## GaLaSnGeTe<sub>2</sub> (space group R-3m)
ML-DFT (r2SCAN) results
average volume per atom: 31.6 A^3/atom

## Cu<sub>2</sub>Ge<sub>2</sub>Te<sub>3</sub> (space group Imm2)
ML-hybrid DFT (HSE06) results
average volume per atom: 26.1 A^3/atom

## Sc<sub>5</sub>RuSn<sub>2</sub> intermetallic (space group Pbam)
ML-DFT (r2SCAN) results
average volume per atom: 21.9 A^3/atom

## MoCrSn2 (space group Pmc21)
ML-DFT (r2SCAN) results
average volume per atom: 19.7 A^3/atom